Surrogate-model predictions

{"compound": "zinc-blende ZnSe", "space_group": "F-43m", "system": "Nb replacing a Zn atom paired with a Ni interstitial", "method": "surrogate HSE06", "binding energy (positive if they attract) (between neutral defects) [eV]": 0.31}
{"compound": "bulk 2H-WS2", "system": "interstitial Be atom and the Ti-on-W substitution on neighbouring sites", "method": "ML-predicted HSE06", "defect-pair binding energy for Ti_W(-2) + Be_i(+2) → Ti_W–Be_i(0) [eV]": 2.28}
{"compound": "4H-SiC", "system": "Be_Si-Bi_Si pair", "method": "estimated HSE06", "energy gain upon Be_Si(-2) + Bi_Si(+1) → Be_Si–Bi_Si(-1) [eV]": 1.25}
{"compound": "Rh", "space_group": "Fm-3m", "system": "vacancy-mediated O diffusion, fcc, on Rh's site, paired with a vacancy of Rh", "method": "surrogate r2SCAN", "activation energy for migration [eV]": 1.28}
{"compound": "InP", "system": "mobile interstitial Ge in charge state 0, zinc-blende", "method": "ML-HSE06", "rate-limiting migration barrier [eV]": 0.85}
{"compound": "diamond-cubic Ge", "system": "one As atom in place of a host Ge atom and a single Li interstitial side by side", "method": "surrogate HSE06", "remark": "shallow levels aren't counted", "thermodynamic +2/0 level above the valence band [eV]": 0.56}
{"compound": "monoclinic HfO2", "system": "nearest-neighbour configuration of one Nb atom in place of a host Hf atom and the Cu interstitial", "method": "ML-predicted HSE06", "remark": "shallow levels aren't counted", "+1/0 charge-state transition energy above the VBM [eV]": 4.09}
{"compound": "wurtzite ZnO", "system": "nearest-neighbor pair of scandium in place of one zinc atom and sodium at a zinc site", "method": "surrogate HSE06", "pair binding energy at total charge 0 [eV]": 0.55}
{"compound": "rhombohedral LaAlO3", "system": "Fe atom at an interstitial site carrying total charge 0", "method": "surrogate r2SCAN", "migration barrier [eV]": 1.19}
{"compound": "beta-Ga2O3", "space_group": "C2/m", "system": "Cd on Ga's site next to interstitial Mn", "method": "ML-HSE06", "remark": "shallow levels aren't counted", "CBM-referenced depth of ε(+2/+1) [eV]": 2.31}
{"compound": "zinc-blende BAs", "system": "complex of a Cl atom at an interstitial site and interstitial Cu", "method": "ML-estimated HSE06", "remark": "shallow levels aren't counted", "position of the +1/0 level above the VBM [eV]": 0.61}
{"compound": "bixbyite Sc2O3", "system": "vacancy-assisted Cl on O sites (with V_O) carrying total charge +1", "method": "ML-r2SCAN", "kinetic barrier to long-range diffusion [eV]": 3}
{"compound": "corundum (Al2O3)", "system": "Li substituting for Al adjacent to N substituting for O", "method": "surrogate HSE06", "binding energy, neutral complex from neutral partners [eV]": 2.42}
{"compound": "α-quartz SiO2", "system": "Ca_Si-F_O complex", "method": "ML-HSE06", "stabilization energy of the pair in Ca_Si(-1) + F_O(+1) → Ca_Si–F_O(0) [eV]": 3.25}
{"compound": "bixbyite Y2O3", "system": "Be on Y's site next to interstitial C", "method": "ML-estimated HSE06", "binding energy (positive if they attract) (Be_Y(-1) + C_i(+2) → Be_Y–C_i(+1)) [eV]": 3.02}
{"compound": "wurtzite GaN", "space_group": "P63mc", "system": "Y on the Ga site beside Al at a Ga site", "method": "ML-predicted HSE06", "binding energy for E_F pinned at mid-gap [eV]": 0.03}
{"compound": "rock-salt MgO", "system": "1NN complex of the O vacancy with substitutional Nb on the Mg site", "method": "ML-predicted HSE06", "binding energy associated with Nb_Mg(+1) + v_O(0) → Nb_Mg–v_O(+1) [eV]": 0.73}
{"compound": "TiO2", "system": "0 state of Co in interstitial configuration, rutile", "method": "ML-estimated r2SCAN", "diffusion barrier [eV]": 0.39}
{"compound": "SiGe", "system": "Sr(i)(+2), ordered zinc-blende", "method": "ML-predicted r2SCAN", "migration barrier [eV]": 1.65}
{"compound": "wurtzite AlN", "system": "La on Al's site next to Zr on Al's site", "method": "surrogate HSE06", "binding energy (positive if they attract) (Fermi level at the valence band's top) [eV]": -0.3}
{"compound": "alpha-CaF2", "system": "O occupying one F site immediately neighbouring S substituting for F", "method": "surrogate HSE06", "remark": "shallow levels aren't counted", "ε(+3/+2) referenced to the valence band edge [eV]": 2.01}
{"compound": "zinc-blende AlAs", "system": "Cd replacing an Al atom next to a Mo_Al substitution", "method": "ML-HSE06", "binding energy for all-neutral constituents [eV]": 1.59}
{"compound": "HfSiO4", "space_group": "I41/amd", "system": "first-neighbour pair formed by a vacant O site and Re substituting for Hf", "method": "ML-estimated HSE06", "remark": "shallow levels aren't counted", "position of the -3/-4 level above the VBM [eV]": 6.94}
{"compound": "cubic GaSb", "system": "Nb on Ga's site next to Si on Ga's site", "method": "ML-HSE06", "stabilization energy of the pair in Nb_Ga(0) + Si_Ga(+1) → Nb_Ga–Si_Ga(+1) [eV]": 0.03}
{"compound": "ZrSiO4", "space_group": "I41/amd", "system": "nearest-neighbor pair of an oxygen vacancy and a selenium atom occupying an oxygen site", "method": "ML-HSE06", "remark": "shallow levels aren't counted", "energy of the 0/-1 transition above the valence band top [eV]": 5.78}
{"compound": "Si2N2O", "space_group": "Cmc21", "system": "diffusing Ru interstitials, q = +1, orthorhombic", "method": "ML-estimated HSE06", "migration barrier [eV]": 0.65}
{"compound": "zinc-blende CdTe", "system": "In on interstitial sites carrying total charge +1", "method": "surrogate r2SCAN", "energy barrier for diffusion (excluding formation) [eV]": 0.85}
{"compound": "cubic CeO2", "system": "Be_Ce-Ti_Ce pair", "method": "surrogate HSE06", "binding energy for Be_Ce(-2) + Ti_Ce(0) → Be_Ce–Ti_Ce(-2) [eV]": 0.47}
{"compound": "beta-Si3N4", "system": "Be on Si's site next to O on N's site", "method": "ML-estimated HSE06", "binding energy (positive if they attract) (Be_Si(-1) + O_N(+1) → Be_Si–O_N(0)) [eV]": 1.65}
{"compound": "HfZrO4", "space_group": "Pc", "system": "single Zn atom replacing Zr paired with W occupying one Hf site at nearest-neighbour distance, an ordered alloy", "method": "estimated HSE06", "remark": "shallow levels aren't counted", "transition level below conduction band (-2/-3) [eV]": 0.6}
{"compound": "crystalline InGaZnO4, with Ga and Zn ordered in rows", "system": "Hf on Zn's site next to Ti on In's site", "method": "surrogate HSE06", "defect-pair binding energy for Hf_Zn(+2) + Ti_In(+1) → Hf_Zn–Ti_In(+3) [eV]": -0.36}
{"compound": "silicon", "system": "extra, interstitial Si atom beside an I_Si substitution", "method": "ML-predicted HSE06", "energy gain upon I_Si(0) + Si_i(-1) → I_Si–Si_i(-1) [eV]": 2.63}